Machine-learning estimates, not calculations

Q: What does estimated HSE06 give for the nearest-neighbour configuration of an extra F atom between lattice sites and an extra Cu atom between lattice sites in monoclinic HfO2 (P21/c)?
A: The association energy for Cu_i(+2) + F_i(0) → Cu_i–F_i(+2) is 0.57 eV.